ML estimates for known or invented materials (not simulated directly):

With ML-r2SCAN+rVV10, we obtain for K3ErP2S8 (space group C2/c, No. 15) a mean sound velocity vm of 2.21 km/s.

Calculations on the Sm-Mn-Nb-Cu compound Sm4MnNb4Cu3 (space group P4/mmm, No. 123) with ML-DFT (r2SCAN) yield a Re εr at 633 nm wavelength of -3.1.